Estimates for ideal, clean interfaces

perovskite Ti3AlC (100)/monoclinic Ga4GeO8 (001) was studied in ML-r2SCAN+rVV10 (remark: this method failed a lab check: work of separation), where its ideal work of separation (W_sep) equals 2.65 J/m^2.
Within ML-r2SCAN+rVV10, cubic Sc3InN (100)/tetragonal molybdenum dioxide (001) is found to have an ideal work of separation (W_sep) of 3.06 J/m^2.
Within ML-r2SCAN+rVV10, tetragonal magnesium fluoride (110)/zircon-type hafnium silicate (101) is found to have an ideal work of separation (W_sep) of 0.77 J/m^2.
Within ML-r2SCAN+rVV10, Pm-3m VRh3(100) on Pm-3m LuMg(100) is found to have an ideal work of separation (W_sep) of 4.49 J/m^2.
hexagonal lithium peroxide (0001)/hexagonal zinc oxide (0001)B was studied in ML-r2SCAN+rVV10, where its ideal work of separation (W_sep) equals 1.73 J/m^2.
hexagonal beryllium (0001)/trigonal gallium phosphate (0001) was studied in ML-r2SCAN+rVV10 (remark: this method failed a lab check: work of separation), where its ideal work of separation (W_sep) equals 1.81 J/m^2.
Fm-3m VH2(110) on Fm-3m Rb2O(111) was studied in ML-r2SCAN+rVV10 (remark: this method failed a lab check: work of separation), where its ideal work of separation (W_sep) equals 0.46 J/m^2.
Within ML-r2SCAN+rVV10, hexagonal cadmium (10-10)/hexagonal Nb2AlC (0001) is found to have an ideal work of separation (W_sep) of 3.45 J/m^2.